Rough figures, taken from calculations and perturbed at random

approximate r2SCAN gives interstitial tin (Sn_i) diffusion in zircon-type HfSiO4 (q=0) (remark: The lowest form's or the saddle's largest moves, in the smaller cell and then in HSE06, add up to over 0.8 Å, so HSE06's value is less sure) a barrier to migration in the [0 0 1] direction of 0.19 eV.
approximate r2SCAN predicts that interstitial hydrogen (H_i) diffusion in wurtzite GaN (q=+1) has a migration barrier in the (0 0 1) plane of 1.13 eV.
approximate HSE06 gives interstitial germanium (Ge_i) diffusion in orthorhombic Si2N2O (q=+2) a barrier to migration in the [0 0 1] direction of 0.92 eV.
approximate r2SCAN predicts that interstitial calcium (Ca_i) diffusion in wurtzite BeO (q=+2) (remark: r2SCAN's barrier changed by +0.30 eV from the smaller supercell to the larger, so it may not be converged in the cell's size) has a migration barrier in the (0 0 1) plane of 2.5 eV.
approximate HSE06 predicts that interstitial titanium (Ti_i) diffusion in orthorhombic YF3 (q=+2, unpaired electrons: 2) has a barrier to migration in the [0 1 0] direction of 1.54 eV.
approximate r2SCAN gives interstitial sulfur (S_i) diffusion in bulk 2H-WSe2 (q=0) a migration barrier in the (0 0 1) plane of 0.52 eV.
approximate r2SCAN gives vacancy-assisted diffusion of substitutional gold on titanium sites in C54 TiSi2 a barrier to migration in the [0 1 1] direction of 4.14 eV.
approximate r2SCAN predicts that interstitial antimony (Sb_i) diffusion in bixbyite Sc2O3 (q=+5) (remark: r2SCAN's barrier changed by +0.54 eV from the smaller supercell to the larger, so it may not be converged in the cell's size) has a three-dimensional migration energy of 2.94 eV.
approximate r2SCAN predicts that N migration by the interstitial mechanism in Cu [Fm-3m] (fcc) has a three-dimensional migration energy of 0.73 eV.
approximate r2SCAN gives interstitial cobalt (Co_i) diffusion in rutile SnO2 (q=+2, unpaired electrons: 3) a barrier to migration in the [0 0 1] direction of 0.07 eV.
approximate r2SCAN predicts that Zn migration by the interstitial mechanism in SiGe [F-43m] (ordered zinc-blende, charge 0) has a three-dimensional migration energy of 1.29 eV.
approximate r2SCAN predicts that interstitial molybdenum (Mo_i) diffusion in rhombohedral LiTaO3 (q=+6) (remark: In r2SCAN the search met a form with two or more host atoms on other elements' sites, 2.7 eV under the path's top; The lowest form's or the saddle's largest moves, in the smaller cell and then in HSE06, add up to over 0.8 Å, so HSE06's value is less sure) has a migration barrier in the (0 0 1) plane of 4.49 eV.
approximate HSE06 gives interstitial boron (B_i) diffusion in tetragonal SnO (q=+1) (remark: r2SCAN's barrier changed by +0.57 eV from the smaller supercell to the larger, so it may not be converged in the cell's size) a migration barrier in the (0 0 1) plane of 1.04 eV.
approximate r2SCAN predicts that La migration by the interstitial mechanism in BN [P63/mmc] (hexagonal, charge +3) has a migration barrier in the (0 0 1) plane of 0.15 eV.
approximate HSE06 gives interstitial fluorine (F_i) diffusion in polar orthorhombic HfO2 (q=-1) a barrier to migration in the [1 0 0] direction of 0.49 eV.
approximate r2SCAN gives interstitial titanium (Ti_i) diffusion in diamond-cubic Si (q=+1, unpaired electrons: 3) a three-dimensional migration energy of 1.92 eV.
approximate r2SCAN predicts that interstitial ruthenium (Ru_i) diffusion in zinc blende GaAs (q=+2) (remark: At the highest saddle the closed shell isn't the lowest electronic state; If the spin changes on the way, to 2 unpaired electrons, the barrier in r2SCAN in the smaller cell could be as low as 1.29 eV; If the spin changes on the way, to 4 unpaired electrons, the barrier in r2SCAN in the smaller cell could be as low as 1.36 eV) has a three-dimensional migration energy of 1.42 eV.
approximate r2SCAN predicts that interstitial germanium (Ge_i) diffusion in rhombohedral LaAlO3 (q=+4) has a barrier to migration in the [1 2 -1] direction of 1.67 eV.
approximate r2SCAN gives Ni migration by the interstitial mechanism in La2O3 [P-3m1] (hexagonal, charge +2, unpaired electrons: 2) (remark: The lowest form's or the saddle's largest moves, in the smaller cell and then in HSE06, add up to over 0.8 Å, so HSE06's value is less sure) a migration barrier in the (0 0 1) plane of 1.06 eV.
approximate r2SCAN gives vacancy-assisted diffusion of substitutional tungsten on zirconium sites in rock salt ZrN (remark: The lowest form has the vacancy as far from the guest as the definition allows, so they may repel, and be kept together only by the definition) a three-dimensional migration energy of 4.26 eV.
approximate r2SCAN predicts that interstitial phosphorus (P_i) diffusion in zinc blende ZnTe (q=+1) has a three-dimensional migration energy of 0.34 eV.
approximate r2SCAN predicts that interstitial lanthanum (La_i) diffusion in diamond-cubic C (q=+3) (remark: In r2SCAN, with 2 unpaired electrons, a form that isn't compact lies up to 1.6 eV below the one that the barrier counts from) has a three-dimensional migration energy of 2.93 eV.
approximate r2SCAN gives vacancy-assisted diffusion of substitutional tellurium on germanium sites in diamond-cubic Ge (q=-2) a three-dimensional migration energy of 1.44 eV.
approximate r2SCAN predicts that Zn migration by the vacancy mechanism in Ga2O3 [C2/m] (β-phase, on Ga's site, paired with a vacancy of Ga, charge -4) (remark: The guest and the vacancy have formal charges of one sign, so they may repel, and be kept together only by the definition) has a barrier to migration in the [0 0 1] direction of 1.94 eV.
approximate r2SCAN gives interstitial bromine (Br_i) diffusion in fluorite-type CaF2 (q=+1) a three-dimensional migration energy of 1.17 eV.
approximate HSE06 gives interstitial tantalum (Ta_i) diffusion in zinc blende BAs (q=0, unpaired electrons: 1) a three-dimensional migration energy of 3.17 eV.
approximate r2SCAN predicts that vacancy-assisted diffusion of substitutional magnesium on titanium sites in rutile TiO2 (q=-6) (remark: 1 of the search's elastic bands or relaxations gave no result, which could hide a lower path; The guest and the vacancy have formal charges of one sign, so they may repel, and be kept together only by the definition) has a three-dimensional migration energy of 1.66 eV.
approximate r2SCAN predicts that interstitial phosphorus (P_i) diffusion in cuprite Cu2O (q=-1) (remark: 1 of the search's elastic bands or relaxations gave no result, which could hide a lower path; In r2SCAN the search met a form with two or more host atoms on other elements' sites, 1.6 eV under the path's top; The lowest form's or the saddle's largest moves, in the smaller cell and then in HSE06, add up to over 0.8 Å, so HSE06's value is less sure) has a three-dimensional migration energy of 1.77 eV.
approximate r2SCAN predicts that Sc migration by the vacancy mechanism in MgO [Fm-3m] (rock-salt, on Mg's site, paired with a vacancy of Mg, charge -1) has a three-dimensional migration energy of 3.3 eV.
approximate r2SCAN predicts that interstitial magnesium (Mg_i) diffusion in wurtzite AlN (q=+2) has a migration barrier in the (0 0 1) plane of 1.73 eV.
approximate HSE06 gives N migration by the interstitial mechanism in ZnS [F-43m] (zinc-blende, charge +1, unpaired electrons: 2) (remark: If the spin changes on the way, to 0 unpaired electrons, the barrier in r2SCAN could be as low as 1.32 eV; If the spin changes on the way, to 0 unpaired electrons, the barrier in HSE06 could be as low as 1.35 eV; In r2SCAN, in the smaller cell, this record's own spin lies at only 1.59 eV at the highest saddle of the path with 0 unpaired electrons) a three-dimensional migration energy of 1.72 eV.
approximate r2SCAN gives vacancy-assisted diffusion of substitutional copper on cobalt sites in fluorite-type CoSi2 a three-dimensional migration energy of 3.1 eV.